Surrogate-model predictions

Compound & Space group & System & Theory & Remark & Result \\
\hline
monoclinic HfO$_{2}$ & - & substitutional arsenic impurity at the hafnium site next to a substitutional nitrogen impurity at the oxygen site (AsHf–NO) & estimated HSE06 hybrid DFT & - & E$_{b}$ (positive means attraction) for neutral pair from neutral constituents 3.13 eV \\
zinc-blende GaP & F-43m & Si on P's site next to interstitial O & ML-predicted HSE06 hybrid DFT & - & E$_{b}$ (positive means attraction) for (Si$_\text{P}$–O$_\text{i}$)′ formed from Si$_\text{P}$′ + O$_\text{i}^{×}$ 0.24 eV \\
InGaZnO$_{4}$ & P2/m & substitutional sodium impurity at the indium site next to a missing indium atom (NaIn–VIn), compositionally ordered alloy & estimated HSE06 hybrid DFT & shallow levels aren't counted & trap level E$_{t}$ − E$_{v}$ (2-/-) 1.43 eV \\
4H-SiC & - & substitutional manganese impurity at the silicon site next to interstitial carbon (Mn$_\text{Si}$–C$_\text{i}$) & ML-estimated HSE06 hybrid DFT & - & E$_{b}$ (positive means attraction) for neutral pair from neutral constituents 2.25 eV \\
c-Si & - & substitutional phosphorus next to substitutional palladium (PSi–PdSi) & estimated HSE06 hybrid DFT & - & E$_{b}$ (positive means attraction) for (P$_\text{Si}$–Pd$_\text{Si}$)$^{•}$ formed from P$_\text{Si}^{•}$ + Pd$_\text{Si}^{×}$ 0.54 eV \\
rhombohedral LaAlO$_{3}$ & R-3c & substitutional bromine impurity at the oxygen site next to a substitutional lithium impurity at the aluminum site (BrO–LiAl) & estimated HSE06 hybrid DFT & shallow levels aren't counted & trap level E$_{t}$ − E$_{v}$ (3+/4+) 0.41 eV \\
monoclinic ZrO$_{2}$ & - & vacancy-assisted diffusion of substitutional silicon on oxygen sites, q=0 & estimated r2SCAN meta-GGA & - & migration barrier 2.57 eV \\
Si2N2O & Cmc21 & Te on N's site next to interstitial Fe & ML-estimated HSE06 hybrid DFT & - & E$_{b}$ (positive means attraction) for (Te$_\text{N}$–Fe$_\text{i}$)$^{•}$ formed from Te$_\text{N}^{•}$ + Fe$_\text{i}^{×}$ 0.5 eV \\